CuInPS4 (Pna21); ML-r2SCAN shifted to the HSE06 gap; efficiency of an ideal solar cell 0.5 μm thick by direct absorption 11.4 %